crystal; functional; interface energy [J/m²]
ZrRu on GaN(0001); ML-r2SCAN; 1.51
HfC on ZnTe(110); ML-r2SCAN; 0.98
3C-SiC(100) covered by NbPd₃; ML-r2SCAN; 1.23
ZnS(110) covered by TaIr₃; ML-r2SCAN; 1.76
Si(111) covered by Ta₂B, with interfacial S; ML-r2SCAN; 0.90
BeTe(001) covered by AuCu₃; ML-r2SCAN; 1.00
TaGe2 on β-Ga2O3(100); ML-r2SCAN; 1.56
AlN(101̄0) covered by VSn₂; ML-r2SCAN; 1.98
Ge(111) covered by ErGa₃; ML-r2SCAN; 0.39
LaB6 on CdSe(0001); ML-r2SCAN; 0.18
GaP(100) covered by Cu₂As; ML-r2SCAN; 0.54
Si(100) covered by YSb, with interfacial S; ML-r2SCAN; 0.64
ZnS(110) covered by Zr₅Ge₃; ML-r2SCAN; -0.06
GaN(0001̄) covered by V₃Si; ML-r2SCAN; 0.95
GaN(101̄0) covered by ZrIr₃; ML-r2SCAN; 1.60
AlSb(110) covered by YSb; ML-r2SCAN; 0.62